Machine-learning estimates, not calculations

Pm-3m PrCd(100) on Fd-3m LuIr2(111) | ML-predicted r2SCAN+rVV10 | work of separation 3.83 J/m²
Fm-3m Al(111) on R-3m Sr3V2O8(0001) | ML-predicted r2SCAN+rVV10 (remark: this method failed a lab check: work of separation) | work of separation 0.74 J/m²
CsCl-type HoHg(100)/tetragonal Hf₃Te₂(001) interface | ML-predicted r2SCAN+rVV10 | work of separation 1.7 J/m²
monoclinic HfS₃(001)/hexagonal GaN(11-20) interface | ML-predicted r2SCAN+rVV10 | work of separation 0.34 J/m²